Calculated results with some random noise added

When C on Al's site next to La on Al's site in α-Al2O3 in R-3c is calculated with approximate HSE06 hybrid DFT, the E(+2/+1) - E_VBM is 1.2 eV.

We ran approximate HSE06 hybrid DFT on a complex of a F interstitial and N on the O site (F_i–N_O) in m-hafnia (remark: N_O–F_i(0) can rearrange into a lower defect; N_O–F_i can rearrange into a lower defect) and found that its E(0/-2) - E_VBM is 2.43 eV.

We ran approximate HSE06 hybrid DFT on W on Hf's site next to interstitial H in HfZrO4 in Pc (an ordered alloy) and found that its E(+1/0) - E_VBM is 3.74 eV.